formula & space group & case & functional & remark & result \\
\hline
MnSc2TeO8 & Pmn21 & - & ML-r2SCAN+U & - & universal anisotropy index A^U 0.85 \\
MgZnS2 & Pmc21 & Al on Mg's site & ML-r2SCAN with HSE06 band edges & further charges may be stable & (0/-1) thermodynamic transition level below the conduction band edge 0.04 eV \\
PdCu$_{6}$Ru$_{2}$ & C2/m, #12 & - & ML-DFT (r2SCAN) & - & interband ε$_{2}$ at 2 eV 26.0 \\
Co3TbF8 & R3 & - & ML-r2SCAN shifted to the HSE06 gap & - & theoretical maximum power conversion efficiency of a 0.5 μm thick solar cell from direct absorption 0.1 % \\